# Predictions of a model fitted to DFT for materials that may not exist (not calculations)

At the ML-r²SCAN+rVV10 level, the TaN(100)/1L GeS junction shows a unrelaxed work of separation of 2.70 J/m².
At the ML-r²SCAN+rVV10 level, monolayer SnSe2 on Bi(01-12) shows a unrelaxed work of separation of 0.41 J/m².
According to ML-r²SCAN+rVV10, the Tl(10-10)/1L HfS2 junction has a unrelaxed work of separation of 0.50 J/m².
According to ML-r²SCAN+rVV10, the Pb(111)/1L HfS2 junction has a unrelaxed work of separation of 0.48 J/m².
At the ML-r²SCAN+rVV10 level, the Cu(100)/1L Bi2Se3 junction shows a unrelaxed work of separation of 1.52 J/m².
At the ML-r²SCAN+rVV10 level, the AuIn2(111)/1L GeSe junction shows a unrelaxed work of separation of 0.65 J/m².
According to ML-r²SCAN+rVV10, the Sb(0001)/1L HfS2 junction has a unrelaxed work of separation of 0.25 J/m².
According to ML-r²SCAN+rVV10, the ZrN(100)/1L GaTe junction has a unrelaxed work of separation of 1.00 J/m².
At the ML-r²SCAN+rVV10 level, the W(100)/1L BiOI junction shows a unrelaxed work of separation of 1.19 J/m².
According to ML-r²SCAN+rVV10, the Y(10-10)/1L HfS2 junction has a unrelaxed work of separation of 2.62 J/m².
According to ML-r²SCAN+rVV10, monolayer HfSe2 on TaN(100) has a unrelaxed work of separation of 1.52 J/m².
According to ML-r²SCAN+rVV10, monolayer GaS on Mg(10-10) has a unrelaxed work of separation of 0.28 J/m².